Q: What does ML-r²SCAN+rVV10 give for SnH<sub>7</sub>C<sub>4</sub>S<sub>2</sub>N<sub>11</sub> (P1)?
A: The bulk modulus K is 18 GPa.